crystal, symmetry, method, unscreened plasma frequency [eV]
ThSi2-type Si2U, -, ML-r2SCAN, 2.5
B3HfW, "Cmcm, #63", ML-r2SCAN, 4.7
SrPdSi2, Cmcm, ML-r2SCAN, 4.9
Ba6AgFe5, Cmmm, ML-r2SCAN, 1.8
AlLa4Zn, "C2/m, #12", ML-r2SCAN, 3.0
InRh5Si2Y2, "P4/mbm, #127", ML-r2SCAN, 3.5
As2Lu4O, "I4/mmm, #139", ML-r2SCAN, 3.2
ThGa2, I41/amd, ML-r2SCAN, 2.6
Al3Pd6Y2, "Pmmn, #59", ML-r2SCAN, 3.4
HfNi14Si, "P4/mmm, #123", ML-r2SCAN, 3.1
TiMg2O, P4/nmm, ML-r2SCAN, 4.1
AsPd6Sc2Zn, "R-3m, #166", ML-r2SCAN, 3.2